Estimated by a model fitted to DFT

Within ML-r2SCAN+rVV10, Cmcm NiB(010) on P63/mmc AuSn(10-11) is found to have an interfacial work of separation of 1.96 J/m².
Within ML-r2SCAN+rVV10, Fddd TiGe2(001) on P63/mmc Ti2AlN(0001) is found to have an interfacial work of separation of 4.81 J/m².
Within ML-r2SCAN+rVV10, a film of C (100) (Fd-3m) on TaRuSb (110) (F-43m) is found to have an interfacial work of separation of 4.32 J/m².
a film of Mo3Ge (100) (Pm-3n) on Os (0001) (P6_3/mmc) was studied in ML-r2SCAN+rVV10, where its interfacial work of separation equals 4.7 J/m².
Within ML-r2SCAN+rVV10, a film of La (0001) (P6_3/mmc) on Ta3B2 (110) (P4/mbm) is found to have an interfacial work of separation of 3.28 J/m².
Within ML-r2SCAN+rVV10, a film of Pd (110) (Fm-3m) on Bi2In4S9 (100) (P2_1/m) (remark: this method failed a lab check: work of separation) is found to have an interfacial work of separation of 1.44 J/m².
a film of YOF (0001) (R-3m) on SrH2 (001) (Pnma) was studied in ML-r2SCAN+rVV10, where its interfacial work of separation equals 0.66 J/m².
Within ML-r2SCAN+rVV10, Fm-3m Ca(111) on P63/mmc InGaO3(0001) (remark: this method failed a lab check: work of separation) is found to have an interfacial work of separation of 3.08 J/m².
a film of TiH2 (101) (I4/mmm) on Ti3AlC (100) (Pm-3m) was studied in ML-r2SCAN+rVV10, where its interfacial work of separation equals 2.82 J/m².
a film of SrPd2 (110) (Fd-3m) on SiC (110) (F-43m) was studied in ML-r2SCAN+rVV10 (remark: this method failed a lab check: work of separation), where its interfacial work of separation equals 2.85 J/m².
Within ML-r2SCAN+rVV10, Fd-3m LuIr2(111) on C2/m TaSb2(001) is found to have an interfacial work of separation of 4 J/m².
a film of CdTe (110) (F-43m) on BeSe (110) (F-43m) was studied in ML-r2SCAN+rVV10, where its interfacial work of separation equals 0.16 J/m².
Within ML-r2SCAN+rVV10, Pnma SrNbO3(010) on Fm-3m Ir2P(100) is found to have an interfacial work of separation of 4.04 J/m².
F-43m GaP(110) on Imma Ca3GeO(121) was studied in ML-r2SCAN+rVV10, where its interfacial work of separation equals 1.18 J/m².
rhombohedral MoB2-structured MoB2 (10−14) with a Ta (110) overlayer was studied in ML-r2SCAN+rVV10 (remark: this method has passed no lab check, and failed one on pairs that react), where its interfacial work of separation equals 5.45 J/m².
P63mc Ru7B3(0001) on Pm-3n Nb3Sn(111) was studied in ML-r2SCAN+rVV10, where its interfacial work of separation equals 5.7 J/m².